Q: What does ML-HSE06 with spin–orbit coupling give for the GaN/In0.1875Al0.375Ga0.4375N interface grown on AlN(0001) (remark: this method failed a lab check)?
A: The CBO (In0.1875Al0.375Ga0.4375N relative to GaN) is -0.19 eV.

Q: What does ML-HSE06 with spin–orbit coupling give for the In0.4375Al0.4375Ga0.125P0.625Sb0.375/In0.5625Ga0.4375As0.875P0.125 interface grown on In0.875Al0.125As(001) (remark: this method failed a lab check)?
A: The CBO (In0.5625Ga0.4375As0.875P0.125 relative to In0.4375Al0.4375Ga0.125P0.625Sb0.375) is -0.83 eV.

Q: What does ML-HSE06 with spin–orbit coupling give for the Zn0.1875Cd0.8125Se/In0.0625Al0.9375As interface grown on AlSb(001) (remark: this method failed a lab check)?
A: The CBO (In0.0625Al0.9375As relative to Zn0.1875Cd0.8125Se) is 0.57 eV.

Q: What does ML-HSE06 with spin–orbit coupling give for In0.25Ga0.75P/In0.1875Al0.1875Ga0.625P on GaP(001) (remark: this method failed a lab check)?
A: The CBO (In0.1875Al0.1875Ga0.625P relative to In0.25Ga0.75P) is -0.09 eV.

Task: estimate the ML-HSE06 with spin–orbit coupling result for the AlSb/Al0.625Ga0.375Sb interface grown on InP(001) (remark: this method failed a lab check).
Answer: CBO (Al0.625Ga0.375Sb relative to AlSb) 0.04 eV

Q: What does ML-HSE06 with spin–orbit coupling give for AlAs0.1875Sb0.8125/Al0.9375Ga0.0625Sb on InP(001) (remark: this method failed a lab check)?
A: The CBO (Al0.9375Ga0.0625Sb relative to AlAs0.1875Sb0.8125) is -0.03 eV.

Task: estimate the ML-HSE06 with spin–orbit coupling result for the Ge/In0.8125Al0.1875P interface grown on InP(001) (remark: this method failed a lab check).
Answer: CBO (In0.8125Al0.1875P relative to Ge) 0.42 eV

Q: What does ML-HSE06 with spin–orbit coupling give for the Si0.15625Ge0.84375/Si0.59375Ge0.40625 interface grown on GaAs(110) (remark: this method failed a lab check)?
A: The CBO (Si0.59375Ge0.40625 relative to Si0.15625Ge0.84375) is -0.20 eV.

Q: What does ML-HSE06 with spin–orbit coupling give for the Hg0.5Zn0.5S/Si0.84375Ge0.15625 interface grown on Si0.5Ge0.5(110) (remark: this method failed a lab check)?
A: The CBO (Si0.84375Ge0.15625 relative to Hg0.5Zn0.5S) is 0.51 eV.

Q: What does ML-HSE06 with spin–orbit coupling give for the In0.25Al0.75P/Hg0.25Mg0.75S interface grown on GaAs(001) (remark: this method failed a lab check)?
A: The CBO (Hg0.25Mg0.75S relative to In0.25Al0.75P) is -0.29 eV.

Task: estimate the ML-HSE06 with spin–orbit coupling result for the Zn0.4375Cd0.5625Se/In0.1875Al0.75Ga0.0625As interface grown on In0.5625Al0.4375As(001) (remark: this method failed a lab check).
Answer: CBO (In0.1875Al0.75Ga0.0625As relative to Zn0.4375Cd0.5625Se) 0.67 eV

Q: What does ML-HSE06 with spin–orbit coupling give for the Ge/Si0.90625Ge0.0625Sn0.03125 interface grown on Si(001) (remark: this method failed a lab check)?
A: The CBO (Si0.90625Ge0.0625Sn0.03125 relative to Ge) is -0.39 eV.

Q: What does ML-HSE06 with spin–orbit coupling give for Al0.0625Ga0.9375N/In0.3125Al0.25Ga0.4375N on GaN(10−10) (remark: this method failed a lab check)?
A: The CBO (In0.3125Al0.25Ga0.4375N relative to Al0.0625Ga0.9375N) is -0.56 eV.

Task: estimate the ML-HSE06 with spin–orbit coupling result for the AlAs/In0.8125Al0.1875As interface grown on GaAs(001) (remark: this method failed a lab check).
Answer: CBO (In0.8125Al0.1875As relative to AlAs) -0.46 eV

Q: What does ML-HSE06 with spin–orbit coupling give for Al0.3125Ga0.6875P/GaAs0.125P0.875 on GaP(001) (remark: this method failed a lab check)?
A: The CBO (GaAs0.125P0.875 relative to Al0.3125Ga0.6875P) is 0.18 eV.

Task: estimate the ML-HSE06 with spin–orbit coupling result for the InAs0.0625P0.9375/Hg0.375Zn0.625S interface grown on GaSb(001) (remark: this method failed a lab check).
Answer: CBO (Hg0.375Zn0.625S relative to InAs0.0625P0.9375) -0.24 eV

Q: What does ML-HSE06 with spin–orbit coupling give for In0.8125Ga0.1875As/In0.6875Ga0.3125As0.75Sb0.25 on In0.8125Al0.1875As(110) (remark: this method failed a lab check)?
A: The CBO (In0.6875Ga0.3125As0.75Sb0.25 relative to In0.8125Ga0.1875As) is 0.13 eV.

Q: What does ML-HSE06 with spin–orbit coupling give for the In0.1875Al0.8125Sb/In0.3125Al0.6875Sb interface grown on In0.1875Al0.8125Sb(001) (remark: this method failed a lab check)?
A: The CBO (In0.3125Al0.6875Sb relative to In0.1875Al0.8125Sb) is 0.00 eV.

Task: estimate the ML-HSE06 with spin–orbit coupling result for the In0.0625Al0.9375As0.1875P0.8125/AlAs0.1875P0.8125 interface grown on GaAs0.25P0.75(001) (remark: this method failed a lab check).
Answer: CBO (AlAs0.1875P0.8125 relative to In0.0625Al0.9375As0.1875P0.8125) -0.04 eV

Task: estimate the ML-HSE06 with spin–orbit coupling result for the Ge/Si0.8125Ge0.1875 interface grown on Si0.53125Ge0.46875(001) (remark: this method failed a lab check).
Answer: CBO (Si0.8125Ge0.1875 relative to Ge) -0.52 eV

Task: estimate the ML-HSE06 with spin–orbit coupling result for the In0.25Ga0.75As/In0.3125Al0.6875As interface grown on GaP(001) (remark: this method failed a lab check).
Answer: CBO (In0.3125Al0.6875As relative to In0.25Ga0.75As) -0.08 eV

Q: What does ML-HSE06 with spin–orbit coupling give for the Al0.25Ga0.75As0.125Sb0.875/Cd0.125Mg0.875Te interface grown on GaSb(001) (remark: this method failed a lab check)?
A: The CBO (Cd0.125Mg0.875Te relative to Al0.25Ga0.75As0.125Sb0.875) is 0.64 eV.

Task: estimate the ML-HSE06 with spin–orbit coupling result for the Si0.71875Ge0.28125/Si0.71875Ge0.15625Sn0.125 interface grown on Si0.03Ge0.97(001) (remark: this method failed a lab check).
Answer: CBO (Si0.71875Ge0.15625Sn0.125 relative to Si0.71875Ge0.28125) 0.18 eV

Task: estimate the ML-HSE06 with spin–orbit coupling result for the Si0.65625Ge0.34375/Si0.59375Ge0.3125Sn0.09375 interface grown on Ge(001) (remark: this method failed a lab check).
Answer: CBO (Si0.59375Ge0.3125Sn0.09375 relative to Si0.65625Ge0.34375) 0.19 eV